Approximate values from a learned model (not calculations)

With ML-r2SCAN shifted to the HSE06 gap, we obtain for NaK3RuO6 [R-3c, No. 167] a refractive index at 589 nm (across c) of 2.85.
Calculations on Sr3Ca3P4 [R-3c, No. 167] with ML-r2SCAN+rVV10 shifted to the HSE06 gap yield a refractive index at 589 nm (across c) of 2.95.